Learned estimates of DFT results for materials that may not exist (not calculations)

We ran ML-r²SCAN+rVV10 with HSE06 band edges on Be on Mg's site in Mg2Be4CdHg2Sb4Se15 [P-1] (in the growth that favours it most) (remark: further charges may be stable) and found that its ΔH_f (E_F = E_VBM + E_g/2) is 0.08 eV. We ran ML-r2SCAN on a-Si0.85Ba0.09P0.06Ox (remark: a learned potential made the glass) and found that its zero-frequency dielectric constant is 4.93. We ran ML-r²SCAN with HSE06 band edges on the C_{O} defect in HfO2 [P21/c, monoclinic] (remark: further charges may be stable) and found that its trap level E_t − E_v (-/0) is 3.10 eV. When the (211) surface of Au7Ga [Fm-3m] is calculated with ML-r2SCAN, the surface energy per unit area is 0.89 J/m^2. We ran ML-r²SCAN with HSE06 band edges on the N_{C} defect in B2C2Mg [Cmce, orthorhombic] (in the growth environment that most promotes this defect) (remark: further charges may be stable) and found that its ΔH_f (E_F = E_VBM + E_g/2) is 0.16 eV. When Ba migration by the interstitial mechanism in BaCr2 [P-1] (charge: 2, path: the easiest) is calculated with ML-HSE06 on a learned potential's paths, the diffusion energy barrier is 0.30 eV. When a-Te0.67Si0.2Ge0.13 is calculated with ML-r²SCAN+rVV10 (remark: a learned potential made the glass), the mass density (ρ) is 4.75 g/cm³. We ran ML-r2SCAN on Si6B7As7H36 [R3m] and found that its predicted energy band gap is 4.37 eV.